Machine-learning estimates, not calculations

Q: What does ML-estimated HSE06 give for the Cr_i defect directly beside the Bi_C substitutional defect in 4H-SiC?
A: The pair binding energy at total charge -1 is 0.76 eV.

Task: estimate the surrogate HSE06 result for the As_Si-Co_i complex in diamond cubic Si in Fd-3m.
Answer: pair binding energy at total charge +2 -0.51 eV

Q: What does ML-predicted HSE06 give for the first-neighbour pair formed by the V_N defect and K on the B sublattice in h-BN?
A: The binding energy for E_F pinned at the conduction band's bottom is 3.18 eV.

Q: What does estimated HSE06 give for a complex of substitutional oxygen on the nitrogen sublattice and an extra, interstitial oxygen atom in wurtzite AlN?
A: The energy lowering upon pairing, O_N(+1) + O_i(0) → O_N–O_i(+1) is 0.45 eV.